## tetragonal MgRuTeO6 [P42nm]
ML-DFT (r2SCAN) results
effective mass of holes: 4.3 mₑ

## monoclinic YInPO [Cc]
ML-hybrid DFT (HSE06) results
optical permittivity ε_opt: 8.2

## HfCo2Ga2 [P4/nmm]
ML-DFT (r2SCAN) results
E_f: -0.28 eV/atom

## InxGa1−xN (x = 0.1875)/AlxGa1−xN (x = 0.25) heterojunction, strained to AlN (0001)
ML-HSE06 + spin-orbit coupling results
remark: this method failed a lab check
valence band offset Ev(In0.1875Ga0.8125N) − Ev(Al0.25Ga0.75N): 0.51 eV

## non-crystalline silicon yttrium oxynitride (Y/(Si+Y) = 0.4, N/(N+O) = 0.32)
ML-r2SCAN+rVV10 results
remark: a learned potential made the glass
formation energy: -2.70 eV/atom

## monoclinic BiAsTe3 [P21/m], As-site Nb (Nb_{As})
an ML model of the study of a defect (r2SCAN+rVV10, against HSE06's band edges) results
remark: further charges may be stable
defect formation energy at mid-gap under the most favorable growth conditions: 0.82 eV

## trigonal Co15IrPt56 [P-31m], (0001)-oriented surface
an ML model of the study of adsorption in HSE06 (starting from r2SCAN's structures) results
Ead of S using HSE06: -1.09 eV

## ZnMnVO4 [C2/m]
ML-r2SCAN+U and HSE06 results
total (electronic + ionic) dielectric constant: 15.6